Machine-learning estimates for known or invented materials

With ML-r²SCAN+rVV10, we obtain for glassy Sn22In18Ge49As11 (at.%) (remark: a learned potential made the glass) an average coordination number of 4.7.

With ML-r²SCAN+rVV10, we obtain for glassy Ge26Te53Se21 (at.%) (remark: a learned potential made the glass) an average coordination number of 2.6.

Calculations on amorphous Ge17Sb17Te66 with ML-r²SCAN+rVV10 (remark: a learned potential made the glass) yield an average coordination number of 2.7.

Calculations on glassy Ge26As37Te10Se27 (at.%) with ML-r²SCAN+rVV10 (remark: a learned potential made the glass) yield an average coordination number of 2.9.

Calculations on melt-quenched amorphous Ag61Ge25As8Sb6 (at.%) with ML-r²SCAN+rVV10 (remark: a learned potential made the glass) yield an average coordination number of 8.4.

Calculations on melt-quenched amorphous Fe87Zr5Si4P4 (at.%) with ML-DFT (r2SCAN) (remark: a learned potential made the glass) yield an average coordination number of 12.6.

Calculations on glassy Ge27Si15Te27S31 (at.%) with ML-r²SCAN+rVV10 (remark: a learned potential made the glass) yield an average coordination number of 2.8.

Calculations on amorphous Ge28Si18W54 with ML-r²SCAN+rVV10 (remark: a learned potential made the glass) yield an average coordination number of 10.8.

Calculations on melt-quenched amorphous W43Ni19P38 (at.%) with ML-DFT (r2SCAN) (remark: a learned potential made the glass) yield an average coordination number of 10.3.

With ML-r²SCAN+rVV10, we obtain for glassy Ge31Te10Se59 (at.%) (remark: a learned potential made the glass) an average coordination number of 2.6.

With ML-r²SCAN+rVV10, we obtain for glassy Ti41Te31S28 (at.%) (remark: a learned potential made the glass) an average coordination number of 5.6.

With ML-r²SCAN+rVV10, we obtain for glassy B37C44N19 (at.%, mass density 3.372 g cm⁻³) (remark: a learned potential made the glass; the potential biases the coordination) an average coordination number of 4.0.

Calculations on melt-quenched amorphous Fe66Co15Ge19 (at.%) with ML-DFT (r2SCAN) (remark: a learned potential made the glass) yield an average coordination number of 12.4.

With ML-r²SCAN+rVV10, we obtain for amorphous As13Se43S44 (remark: a learned potential made the glass) an average coordination number of 2.1.

Calculations on glassy Sb6Te80Se7S7 (at.%) with ML-r²SCAN+rVV10 (remark: a learned potential made the glass) yield an average coordination number of 2.3.

With ML-r²SCAN+rVV10, we obtain for glassy Ge48Se16S36 (at.%) (remark: a learned potential made the glass) an average coordination number of 2.9.

Calculations on glassy Ge19Sb30S51 (at.%) with ML-r²SCAN+rVV10 (remark: a learned potential made the glass) yield an average coordination number of 2.7.

Calculations on glassy Si4B22C51N23 (at.%, mass density 2.987 g cm⁻³) with ML-r²SCAN+rVV10 (remark: a learned potential made the glass; the potential biases the coordination) yield an average coordination number of 3.5.

Calculations on glassy Ca55B14P31 (at.%) with ML-DFT (r2SCAN) (remark: a learned potential made the glass) yield an average coordination number of 9.6.

Calculations on glassy Si58N35H7 (mass density 2.583 g cm⁻³) with ML-r²SCAN+rVV10 (remark: a learned potential made the glass; the potential biases the coordination) yield an average coordination number of 3.6.

Calculations on melt-quenched amorphous Fe69W10B21 (at.%) with ML-DFT (r2SCAN) (remark: a learned potential made the glass) yield an average coordination number of 12.2.

Calculations on glassy Se58S42 (at.%) with ML-r²SCAN+rVV10 (remark: a learned potential made the glass) yield an average coordination number of 2.1.

With ML-r²SCAN+rVV10, we obtain for glassy Sb26P23Te51 (at.%) (remark: a learned potential made the glass) an average coordination number of 2.6.

With ML-r²SCAN+rVV10, we obtain for glassy Ge40Sb28Te19Se13 (at.%) (remark: a learned potential made the glass) an average coordination number of 3.1.